Task: estimate the ML-r²SCAN result for AgNiF3 (P21/c).
Answer: hole mass 11 m_e

Task: estimate the ML-r²SCAN+rVV10 result for Tl2Ag2TiS4 (Pmn21).
Answer: hole mass 1.1 m_e

Task: estimate the ML-r²SCAN result for Sm5Nb5S8O12 (C2/c).
Answer: hole mass 1.8 m_e

Q: What does ML-r²SCAN+rVV10 give for Si9H13BrP2O6 (P21)?
A: The hole mass is 4 m_e.

Q: What does ML-r²SCAN+rVV10 give for Ba5(BiF4)F9 (P21/c)?
A: The hole mass is 13 m_e.

Task: estimate the ML-r²SCAN+U result for Ca2Mg28CuNiO32 (P-1).
Answer: hole mass 16 m_e

Q: What does ML-r²SCAN give for LaCu2Pb2Se2O11 (P-1)?
A: The hole mass is 9 m_e.

Task: estimate the ML-r²SCAN+rVV10 result for Si11H6B4 (P-1).
Answer: hole mass 0.7 m_e

Task: estimate the ML-r²SCAN+rVV10 result for Nb2PdS10 (P21212).
Answer: hole mass 2.7 m_e

Q: What does ML-r²SCAN+U give for Li3Ti3Cr2NiP6O25 (P21)?
A: The hole mass is 21 m_e.

Q: What does ML-r²SCAN give for KNaSc2S4 (P-6m2)?
A: The hole mass is 0.9 m_e.

Task: estimate the ML-r²SCAN+U result for MgTiMoO6 (P-31c).
Answer: hole mass 2.6 m_e